At the ML-DFT (r2SCAN) level, Y2NiIr in P21/m shows a formation enthalpy of -0.65 eV/atom. According to ML-DFT (r2SCAN), a (101) slab of TmOs₂Si₂ in I4/mmm has a specific surface energy of 2.54 J m-2.